Estimated by a model fitted to DFT

zinc-blende InP, W on interstitial sites in charge state +1 | estimated r2SCAN | migration barrier 1.09 eV
monoclinic HfO2 (space group P21/c), Cu_Hf-Sn_Hf complex | ML-HSE06 | binding energy of the -5 complex -0.67 eV